Machine-learning estimates, not calculations

{"formula": "quartz (silicon dioxide)", "sg": "P3221", "case": "Cr_i-C_i", "xc": "estimated HSE", "remark": "shallow levels aren't counted", "donor level (+/0) above Ev [eV]": 3.72}
{"formula": "wurtzite GaN", "sg": "P63mc", "case": "In on Ga's site next to a vacancy of Ga", "xc": "ML-estimated HSE", "remark": "shallow levels aren't counted", "acceptor level (0/−) above Ev [eV]": 1.39}
{"formula": "baddeleyite (zirconium oxide)", "case": "La_Zr-In_Zr", "xc": "ML-HSE", "remark": "shallow levels aren't counted", "donor level (+/0) above Ev [eV]": 0.41}
{"formula": "monoclinic hafnium dioxide", "sg": "P21/c", "case": "P_Hf-N_O", "xc": "ML-estimated HSE", "remark": "shallow levels aren't counted", "transition level (3+/0) above Ev [eV]": 1.73}